Rough figures, taken from calculations and perturbed at random

At the approximate HSE06 level, B on C's site next to Si on C's site in C (Fd-3m) shows a (-1/0) thermodynamic transition level above the valence band edge of 1.27 eV. According to approximate HSE06, vanadium (V, which isn't a vacancy) on Si's site next to interstitial F in 4H-SiC (P63mc) has a (0/+1) thermodynamic transition level above the valence band edge of 0.93 eV.